Within ML-r²SCAN, Zr in Ta at 400 K is found to have a free energy of segregation to grain boundaries of -0.55 eV.
Within ML-r²SCAN+rVV10, Mn [R3̄c] is found to have an estimated band gap of 0.00 eV.
Within ML-r²SCAN+D3, amorphous germanium-silicon-antimony-tellurium-selenium (8 at.% Ge, 9 at.% Si, 25 at.% Sb, 53 at.% Te and 5 at.% Se) (remark: a learned potential made the glass) is found to have an estimated gap without tail states of 1.13 eV.
P4/nmm LaOF(101) on Pna21 MgGeN2(100) was studied in ML-r²SCAN+rVV10 with HSE06 band edges, where its valence offset (film less substrate) equals -1.31 eV.
Within ML-HSE06+SOC, the In₀.₅Ga₀.₅Sb/aluminum antimonide interface, pseudomorphic on GaSb(001) (remark: this method failed a lab check) is found to have a hole barrier from the first layer into the second of 0.60 eV.
amorphous In₁₇.₆Ti₁₀.₂Mg₈.₆Ge₂.₇O₆₀.₉ was studied in ML-r²SCAN+rVV10 (remark: a learned potential made the glass), where its Young's modulus equals 112 GPa.
Within ML-r²SCAN+rVV10 with HSE06 band edges, the Fm3̄m palladium (111)/P4̄m2 InGaP₂ (100) [zincblende (110)] interface (remark: this method failed a lab check) is found to have an electron barrier of 0.82 eV.
Na₂Gd₂GeMoO₁₂ [I4̄] was studied in ML-r²SCAN, where its hole mass equals 9.2 m_e.
amorphous Si90Ta10 oxynitride with 26% N was studied in ML-HSE06 (remark: a learned potential made the glass), where its estimated gap with tail states equals 3.59 eV.
Within ML-r²SCAN, quasi-harmonic to first order, Fe₆Ni₂AsPbSe₂ [P6̄m2] is found to have a mean linear thermal expansion at 300 K by r2SCAN of 16.4 10⁻⁶/K.
Co on Ca's site in BaCa2Si3O9 [P-1] was studied in ML-r²SCAN with HSE06 band edges (remark: further charges may be stable), where its transition level above valence band (+1/0) equals 1.62 eV.
Within ML-HSE06+SOC, In0.9375Al0.0625As/InAs0.125P0.875 on InP(110) (remark: this method failed a lab check) is found to have an electron barrier from the first layer into the second of 0.26 eV.
Re(0001) on LaGaO3(120) (orthorhombic perovskite structure) was studied in ML-r²SCAN+rVV10 (remark: this method failed a lab check), where its work of separation equals 1.68 J/m².
Sr2YNbN4 [Pmn21] was studied in ML-r²SCAN, where its static dielectric constant equals 12.1.
the vanadium disulfide/1L tungsten disulfide junction was studied in ML-r²SCAN+rVV10, where its unrelaxed work of separation equals 0.32 J/m².
the In₀.₁₂₅Ga₀.₈₇₅As₀.₈₁₂₅P₀.₁₈₇₅/aluminum arsenide interface, pseudomorphic on Si₀.₀₉₃₇₅Ge₀.₉₀₆₂₅(001) was studied in ML-HSE06+SOC (remark: this method failed a lab check), where its electron barrier from the first layer into the second equals 0.11 eV.
Within an ML model of a learned potential, amorphous Sb93Al7 oxide is found to have a density of 4.33 g/cm³.
MnFe₃Ge₄ [P6̄m2] was studied in ML-r²SCAN, where its bulk modulus equals 112 GPa.
Within ML-r²SCAN+rVV10, AgCdAlSe3 [Cm] (at 300 K) is found to have an isotopically pure lattice thermal conductivity of 1.07 W/(m K).
Within ML-RPBE, YOsTi₂(010) surface [Cmcm] is found to have an adsorption energy of H by RPBE of -0.72 eV.
Within an ML model of a dielectric-dependent hybrid+SOC, the KTa₀.₂₅Sb₀.₇₅O₃/sodium antimonate interface, pseudomorphic on SrTiO₃(001) (remark: this method failed a lab check) is found to have a hole barrier from the first layer into the second of 0.18 eV.
Cu₄Ga₂N(011̄1) surface [P3̄m1] was studied in ML-r²SCAN, where its work function equals 4.60 eV.
LaPd₂Zn₃ [P6/mmm] was studied in ML-r²SCAN, where its formation energy equals -0.63 eV/atom.
Within ML-HSE06+SOC, the ZnS₀.₃₁₂₅Te₀.₆₈₇₅/germanium interface, pseudomorphic on InP(001) (remark: this method failed a lab check) is found to have a hole barrier from the first layer into the second of -0.90 eV.